In place of calculations or measurements, all entries below give a machine-learned model's estimate of what the named method would yield. Some random noise has been added.

The ML-estimated HSE06 data give the binding energy (positive if they attract) (between neutral defects) for Ge on Mo's site next to interstitial Mo in 2H-MoS2 (P63/mmc) as 2.5 eV.
With ML-estimated HSE06, the pairing energy (positive means attraction) for neutral pair from neutral constituents for a defect pair of a niobium interstitial and a titanium interstitial in cubic C (No. 227) is about 5.9 eV.
This section concerns Ag_Ga–Re_Ga in zinc-blende gallium(III) antimonide, whose E_bind (neutral pair from neutral constituents, positive = bound) in ML-estimated HSE06 is 0.67 eV.
The table lists the ML-estimated r2SCAN segregation energy (final minus initial energy as the dopant leaves the semiconductor interior for the best interface site) for the Al interstitial at the Ge(111) face beneath a layer of PtGe₂ (remark: an idealized interface) as about -2.7 eV.
Modelling interstitial Fe next to interstitial Na in diamond-cubic Ge (Fd-3m) with ML-estimated HSE06, one finds that the binding energy (positive if they attract) (between neutral defects) is about 1.3 eV.
In this work, the interfacial segregation energy for Zn substituting for Si placed at the TiAl₂-on-Si(110) interface (remark: an idealized interface) at the ML-estimated r2SCAN level is -1.61 eV.
When the defect in α-Ge made by adding an extra Ti atom between lattice sites to the Be4V cluster (remark: all defects neutral) is treated with ML-estimated HSE06, the binding energy of the added interstitial is 2.69 eV.
The binding energy (positive if they attract) (between neutral defects) for manganese substituting for gallium adjacent to an interstitial zinc atom in gallium(III) antimonide-I, according to ML-estimated HSE06, is 1.3 eV.
Result for the Os(0001)-on-MoN(10-10) interface carrying an amount of N equivalent to 0.80 ML (remark: not checked against measurements), ML-estimated r2SCAN level, work of separation (relaxed separated slabs minus the joined interface, per unit area, with the impurity on its preferred side): about 1.2 J/m².
Estimated relaxed work of separation (impurity left on the energetically preferred surface) for the W(110)/Al₂SiO₅(001) interface with a sheet density of 8.2e14 O atoms per cm² (remark: not checked against measurements) (ML-estimated r2SCAN): about 0.8 J/m².
System: the H<sub>i</sub>–Co<sub>Ge</sub> center in zinc-blende SiGe (an ordered alloy); functional: ML-estimated HSE06; binding energy for neutral pair from neutral constituents (isolated defects minus complex): 2.3 eV.
Method: ML-estimated HSE06; property: pairing energy (energy cost of separating the pair) for neutral pair from neutral constituents; structure: an O vacancy defect next to Re at the Ce position (Vac_O–Re_Ce) in ceria (CeO₂); value: 0.76 eV.
We consider the (Re_Ge + Hf_Si) complex in zinc-blende Si0.5Ge0.5 (F-43m, no. 216, an ordered alloy), for which the ML-estimated HSE06 binding energy (positive if they attract) (between neutral defects) is 1.6 eV.
ML-estimated HSE06 attachment energy (one extra neutral interstitial joining a neutral cluster, positive if bound) for the defect in diamond-cubic Ge (Fd-3m) made by adding the Pt interstitial to the vacancy-dopant cluster P3V: 4.1 eV.
Estimated total vacancy-dopant binding energy for a vacancy with one Sb and three Sn on neighbouring lattice sites in diamond-cubic Ge (remark: all defects neutral) (ML-estimated HSE06): 3.1 eV.
